Approximate values from a learned model for known or invented materials (not calculations).

When SrZrO3/PbSnO3 on KTa0.25Nb0.75O3(001) is calculated with an ML model of a dielectric-dependent hybrid with spin–orbit coupling (remark: this method failed a lab check), the valence band offset E$_{v}$(SrZrO$_{3}$) − E$_{v}$(PbSnO$_{3}$) is -0.96 eV. When the NaSbO$_{3}$–CaTiO$_{3}$ heterointerface, coherently strained to (001)-oriented CaTi$_{0.75}$Ge$_{0.25}$O$_{3}$ is calculated with an ML model of a dielectric-dependent hybrid with spin–orbit coupling (remark: this method failed a lab check), the valence band offset E$_{v}$(NaSbO$_{3}$) − E$_{v}$(CaTiO$_{3}$) is -1.07 eV. When the Ba$_{0.5}$Ca$_{0.5}$TiO$_{3}$–PbTi$_{0.25}$Ge$_{0.75}$O$_{3}$ heterointerface, coherently strained to (001)-oriented LaAlO$_{3}$ is calculated with an ML model of a dielectric-dependent hybrid with spin–orbit coupling (remark: this method failed a lab check), the valence band offset E$_{v}$(Ba$_{0.5}$Ca$_{0.5}$TiO$_{3}$) − E$_{v}$(PbTi$_{0.25}$Ge$_{0.75}$O$_{3}$) is -0.89 eV. When the PbSnO$_{3}$–SrZrO$_{3}$ heterointerface, coherently strained to (001)-oriented BaSnO$_{3}$ is calculated with an ML model of a dielectric-dependent hybrid with spin–orbit coupling (remark: this method failed a lab check), the valence band offset E$_{v}$(PbSnO$_{3}$) − E$_{v}$(SrZrO$_{3}$) is 0.91 eV. We ran an ML model of a dielectric-dependent hybrid with spin–orbit coupling on the β-Al$_{0.5}$In$_{0.25}$Ga$_{1.25}$O$_{3}$–β-Al$_{1.25}$Ga$_{0.75}$O$_{3}$ heterointerface, coherently strained to (−201)-oriented β-Ga$_{2}$O$_{3}$ (remark: this method failed a lab check) and found that its valence band offset E$_{v}$(β-Al$_{0.5}$In$_{0.25}$Ga$_{1.25}$O$_{3}$) − E$_{v}$(β-Al$_{1.25}$Ga$_{0.75}$O$_{3}$) is 0.43 eV. When the Ba$_{0.5}$Ca$_{0.5}$Zr$_{0.75}$Ge$_{0.25}$O$_{3}$–NaTaO$_{3}$ heterointerface, coherently strained to (001)-oriented SrTiO$_{3}$ is calculated with an ML model of a dielectric-dependent hybrid with spin–orbit coupling (remark: this method failed a lab check), the valence band offset E$_{v}$(Ba$_{0.5}$Ca$_{0.5}$Zr$_{0.75}$Ge$_{0.25}$O$_{3}$) − E$_{v}$(NaTaO$_{3}$) is 0.02 eV. When the NaSbO$_{3}$–CaSnO$_{3}$ heterointerface, coherently strained to (001)-oriented LaGa$_{0.5}$Sc$_{0.5}$O$_{3}$ is calculated with an ML model of a dielectric-dependent hybrid with spin–orbit coupling (remark: this method failed a lab check), the valence band offset E$_{v}$(NaSbO$_{3}$) − E$_{v}$(CaSnO$_{3}$) is 0.05 eV. We ran an ML model of a dielectric-dependent hybrid with spin–orbit coupling on the KTa$_{0.25}$Nb$_{0.75}$O$_{3}$–AgTaO$_{3}$ heterointerface, coherently strained to (001)-oriented KTaO$_{3}$ (remark: this method failed a lab check) and found that its valence band offset E$_{v}$(KTa$_{0.25}$Nb$_{0.75}$O$_{3}$) − E$_{v}$(AgTaO$_{3}$) is -0.49 eV. We ran an ML model of a dielectric-dependent hybrid with spin–orbit coupling on AgNbO3/LaScO3 on PbZr0.75Sn0.25O3(001) (remark: this method failed a lab check) and found that its valence band offset E$_{v}$(AgNbO$_{3}$) − E$_{v}$(LaScO$_{3}$) is 0.85 eV. We ran an ML model of a dielectric-dependent hybrid with spin–orbit coupling on the YScO$_{3}$–BiScO$_{3}$ heterointerface, coherently strained to (001)-oriented NdScO$_{3}$ (remark: this method failed a lab check) and found that its valence band offset E$_{v}$(YScO$_{3}$) − E$_{v}$(BiScO$_{3}$) is -0.86 eV. When the Ba$_{0.5}$Ca$_{0.5}$TiO$_{3}$–CaSnO$_{3}$ heterointerface, coherently strained to (001)-oriented BaSnO$_{3}$ is calculated with an ML model of a dielectric-dependent hybrid with spin–orbit coupling (remark: this method failed a lab check), the valence band offset E$_{v}$(Ba$_{0.5}$Ca$_{0.5}$TiO$_{3}$) − E$_{v}$(CaSnO$_{3}$) is 0.97 eV. When the β-Al$_{0.25}$In$_{0.5}$Ga$_{1.25}$O$_{3}$–β-Al$_{0.75}$In$_{0.25}$GaO$_{3}$ heterointerface, coherently strained to (−201)-oriented β-In$_{2}$S$_{3}$ is calculated with an ML model of a dielectric-dependent hybrid with spin–orbit coupling (remark: this method failed a lab check), the valence band offset E$_{v}$(β-Al$_{0.25}$In$_{0.5}$Ga$_{1.25}$O$_{3}$) − E$_{v}$(β-Al$_{0.75}$In$_{0.25}$GaO$_{3}$) is 0.20 eV. When the β-AlIn$_{0.25}$Ga$_{0.75}$O$_{3}$–β-Al$_{0.5}$In$_{0.25}$Ga$_{1.25}$O$_{3}$ heterointerface, coherently strained to (001)-oriented β-Al$_{0.5}$Ga$_{1.5}$O$_{3}$ is calculated with an ML model of a dielectric-dependent hybrid with spin–orbit coupling (remark: this method failed a lab check), the valence band offset E$_{v}$(β-AlIn$_{0.25}$Ga$_{0.75}$O$_{3}$) − E$_{v}$(β-Al$_{0.5}$In$_{0.25}$Ga$_{1.25}$O$_{3}$) is -0.20 eV. We ran an ML model of a dielectric-dependent hybrid with spin–orbit coupling on the SrSn$_{0.75}$Ge$_{0.25}$O$_{3}$–CaSnO$_{3}$ heterointerface, coherently strained to (001)-oriented SrTiO$_{3}$ (remark: this method failed a lab check) and found that its valence band offset E$_{v}$(SrSn$_{0.75}$Ge$_{0.25}$O$_{3}$) − E$_{v}$(CaSnO$_{3}$) is 0.22 eV. We ran an ML model of a dielectric-dependent hybrid with spin–orbit coupling on the BaTiO$_{3}$–K$_{0.5}$Na$_{0.5}$Ta$_{0.5}$Nb$_{0.5}$O$_{3}$ heterointerface, coherently strained to (001)-oriented K$_{0.5}$Ag$_{0.5}$Ta$_{0.25}$Nb$_{0.75}$O$_{3}$ (remark: this method failed a lab check) and found that its valence band offset E$_{v}$(BaTiO$_{3}$) − E$_{v}$(K$_{0.5}$Na$_{0.5}$Ta$_{0.5}$Nb$_{0.5}$O$_{3}$) is 0.31 eV. We ran an ML model of a dielectric-dependent hybrid with spin–orbit coupling on the β-Al$_{0.5}$In$_{0.5}$GaO$_{3}$–β-AlIn$_{0.25}$Ga$_{0.75}$O$_{3}$ heterointerface, coherently strained to (−201)-oriented β-Al$_{0.25}$Ga$_{1.75}$O$_{3}$ (remark: this method failed a lab check) and found that its valence band offset E$_{v}$(β-Al$_{0.5}$In$_{0.5}$GaO$_{3}$) − E$_{v}$(β-AlIn$_{0.25}$Ga$_{0.75}$O$_{3}$) is 0.48 eV. When the K$_{0.5}$Ag$_{0.5}$TaO$_{3}$–SrZrO$_{3}$ heterointerface, coherently strained to (001)-oriented SrSnO$_{3}$ is calculated with an ML model of a dielectric-dependent hybrid with spin–orbit coupling (remark: this method failed a lab check), the valence band offset E$_{v}$(K$_{0.5}$Ag$_{0.5}$TaO$_{3}$) − E$_{v}$(SrZrO$_{3}$) is 0.66 eV. When the KTa$_{0.5}$Sb$_{0.5}$O$_{3}$–La$_{0.5}$Bi$_{0.5}$Al$_{0.25}$Sc$_{0.75}$O$_{3}$ heterointerface, coherently strained to (001)-oriented SrTiO$_{3}$ is calculated with an ML model of a dielectric-dependent hybrid with spin–orbit coupling (remark: this method failed a lab check), the valence band offset E$_{v}$(KTa$_{0.5}$Sb$_{0.5}$O$_{3}$) − E$_{v}$(La$_{0.5}$Bi$_{0.5}$Al$_{0.25}$Sc$_{0.75}$O$_{3}$) is -1.53 eV. When the SrSnO$_{3}$–K$_{0.5}$Ag$_{0.5}$TaO$_{3}$ heterointerface, coherently strained to (001)-oriented K$_{0.5}$Ag$_{0.5}$TaO$_{3}$ is calculated with an ML model of a dielectric-dependent hybrid with spin–orbit coupling (remark: this method failed a lab check), the valence band offset E$_{v}$(SrSnO$_{3}$) − E$_{v}$(K$_{0.5}$Ag$_{0.5}$TaO$_{3}$) is -0.80 eV. When the BaHf$_{0.25}$Ti$_{0.75}$O$_{3}$–Sr$_{0.5}$Pb$_{0.5}$Zr$_{0.25}$Sn$_{0.75}$O$_{3}$ heterointerface, coherently strained to (001)-oriented Sr$_{0.5}$Pb$_{0.5}$SnO$_{3}$ is calculated with an ML model of a dielectric-dependent hybrid with spin–orbit coupling (remark: this method failed a lab check), the valence band offset E$_{v}$(BaHf$_{0.25}$Ti$_{0.75}$O$_{3}$) − E$_{v}$(Sr$_{0.5}$Pb$_{0.5}$Zr$_{0.25}$Sn$_{0.75}$O$_{3}$) is -0.46 eV. When the Ba$_{0.5}$Sr$_{0.5}$TiO$_{3}$–LaAl$_{0.5}$Sc$_{0.5}$O$_{3}$ heterointerface, coherently strained to (001)-oriented LaScO$_{3}$ is calculated with an ML model of a dielectric-dependent hybrid with spin–orbit coupling (remark: this method failed a lab check), the valence band offset E$_{v}$(Ba$_{0.5}$Sr$_{0.5}$TiO$_{3}$) − E$_{v}$(LaAl$_{0.5}$Sc$_{0.5}$O$_{3}$) is 0.42 eV. We ran an ML model of a dielectric-dependent hybrid with spin–orbit coupling on the K$_{0.5}$Ag$_{0.5}$NbO$_{3}$–LaAlO$_{3}$ heterointerface, coherently strained to (001)-oriented AgNbO$_{3}$ (remark: this method failed a lab check) and found that its valence band offset E$_{v}$(K$_{0.5}$Ag$_{0.5}$NbO$_{3}$) − E$_{v}$(LaAlO$_{3}$) is 0.39 eV. We ran an ML model of a dielectric-dependent hybrid with spin–orbit coupling on the LaScO$_{3}$–BaTiO$_{3}$ heterointerface, coherently strained to (001)-oriented KNbO$_{3}$ (remark: this method failed a lab check) and found that its valence band offset E$_{v}$(LaScO$_{3}$) − E$_{v}$(BaTiO$_{3}$) is -0.25 eV. When the β-Al$_{1.25}$In$_{0.5}$Ga$_{0.25}$O$_{3}$–β-Al$_{1.5}$Ga$_{0.5}$O$_{3}$ heterointerface, coherently strained to (010)-oriented β-Ga$_{2}$O$_{3}$ is calculated with an ML model of a dielectric-dependent hybrid with spin–orbit coupling (remark: this method failed a lab check), the valence band offset E$_{v}$(β-Al$_{1.25}$In$_{0.5}$Ga$_{0.25}$O$_{3}$) − E$_{v}$(β-Al$_{1.5}$Ga$_{0.5}$O$_{3}$) is -0.02 eV.